Estimates, from a fitted model

For each compound: ML-estimated total thermal conductivity [W m⁻¹ K⁻¹]; ML-estimated modulus of rigidity [GPa]
RbSm(WO4)2 | 2.46, 39
Y0.001Ba0.999F2.001 | 6.6, 25
CuCr0.8Sn1.2S4 | 1.24, 33
Ga2SiSe | 7.1, 35
LuOs4P2 | 9.7, 100
NaSbSe3 [Pm-3m] | 0.86, 9
Ba5CaTe6 | 2.22, 19
Rb3Sc2I6Cl3 [P-3m1] | 0.61, 7.9
Zr1.12Ir0.98Sb0.891Si0.009 | 8.2, 72
SrGa4Se7 | 0.70, 20
SnSe0.4S0.6 | 1.08, 21
CoSbTi0.8Zr0.2 | 13.6, 78
TbAl2.6Ga0.4B4O12 | 6.2, 90
Li2FeSi4O10 | 2.82, 39
InAlSe3 | 0.93, 17
MoTe0.12Se1.88 | 18.2, 34
Cs2Se [Fm-3m] | 0.83, 5.5
Cu3NbS3.73Se0.27 | 3.28, 26
K2Zn2Fe2Mo7O24 | 2.29, 26
InAl3Si | 57, 24
SiGa4 [P2_1/c, monoclinic] | 27.7, 36
Mg2Cd0.85Zn0.15P2 | 2.16, 32
YBrO | 3.88, 27
MoTe1.18Se0.82 | 14.4, 31
TmSbPd | 3.04, 47
Ca0.964Cd0.04Mg0.982Fe0.011Mn0.003C2O6 | 5.4, 46
LaHMo0.6S0.4O5 | 1.77, 28
Mg2CaNiO4 | 7.8, 100
SmBr0.01Cl0.99O | 2.85, 43
Na2LiBr3 | 1.32, 13
potassium thiogallate | 2.77, 14
Ca8As6S5 | 2.22, 32